amorphous Si55B45 oxynitride with 48% N; ML-r2SCAN with HSE06's shift (remark: a learned potential made the glass; this method failed a lab check); estimated Tauc gap: 5.04 eV
amorphous SiO2–K2O (98 mol% SiO2, 2 mol% K2O); ML-r2SCAN with HSE06's shift (remark: a learned potential made the glass; this method failed a lab check); estimated Tauc gap: 7.81 eV
amorphous ZrO2–Ta2O5–BaO (43.1 mol% ZrO2, 19.8 mol% Ta2O5, 37.1 mol% BaO); ML-r2SCAN with HSE06's shift (remark: a learned potential made the glass; this method failed a lab check); estimated Tauc gap: 5.17 eV
amorphous Ge12As26Se62 (at.%); ML-r2SCAN with HSE06's shift (remark: a learned potential made the glass; this method failed a lab check); estimated Tauc gap: 1.68 eV